Compound  Symmetry  Theory  Filled surface-state position with respect to the VB maximum [eV]
orthorhombic NiAlBO₄(100) slab  Pnma, orthorhombic  ML-r2SCAN  0.40
cubic GeSc₂O₄(110) slab  Fd3̄m, cubic  ML-r2SCAN+U  0.26
triclinic Zr₂H₇GdO₈S(001) slab  P1̄, triclinic  ML-r2SCAN+rVV10  0.18
tetragonal SnHg₂S₃(130) slab  I4₁, tetragonal  ML-r2SCAN+rVV10  0.17